Estimates, from a fitted model

Columns: ML-estimated bulk modulus [gigapascals]; ML-estimated melting point [K]
Hf3ScP8 (P63/mmc) | 130 1813
Yb15Si19 | 80 1542
Ba₂Nd₂ZnPdO₈ | 120 1742
Sr₂FeRuO₆ | 150 1850
K2Ge2TeBr14 | 12 536
RbEuI₃ | 15 895
LuNbInW | 120 1809
EuCo2As1.8P0.2 | 54 1471
BaCe₀.₉₂Y₀.₀₈O₂.₉₂₅ (Pnma) | 110 2150
Hf₃GeC₂ | 200 2913
Ba₁.₈₄Sr₂.₁₆As₂.₆ | 33 1625
Ba₃CuPtO₆ | 100 1739
K₃BiCl₆ | 15 763
K3AlTlF7 | 36 919
SmSeI | 25 1546
Ba₃Mo₀.₃W₀.₇TaO₈.₅ | 90 1851